Properties predicted by machine learning for materials that may not exist:

We ran ML-DFT (r2SCAN) on the (10-10) surface of Pr5Ge3C in P63/mcm, No. 193 and found that its specific surface energy is 1.0 J m⁻².